To the reader: each result here is what a machine-learned model estimates the named functional would give, not a calculation or measurement. Some random noise has been added.

System: the MnSi/Ge(100) interface with Se on a host lattice site (remark: an idealized interface); functional: ML-estimated DFT (r2SCAN); dopant segregation energy: -2.2 eV.
At the ML-estimated DFT (r2SCAN) level, the segregation energy per dopant atom for an interstitial Pt atom at the interface between PtSi (MnP type) and SiGe(110) (remark: an idealized interface) is -2.4 eV.
With ML-estimated hybrid DFT (HSE06), the association energy (energy released on pairing) for neutral defects for Si$_{O}$–S$_{O}$ in rhombohedral LaAlO$_{3}$ (R$\bar{3}$c) is about 0.8 eV.
In the ML-estimated hybrid DFT (HSE06) description of a pair made of vanadium substituting for Al and Mn substituting for Al in alpha-alumina, the binding energy E_b for neutral pair from neutral constituents (energy released on pairing) is 2.32 eV.
If you need the segregation energy (energy change on moving the dopant from inside the semiconductor to its most stable interface site) for substitutional Te on the Si site at the interface of Mo3Si on Si(110) (remark: an idealized interface), ML-estimated DFT (r2SCAN) gives -2.1 eV.
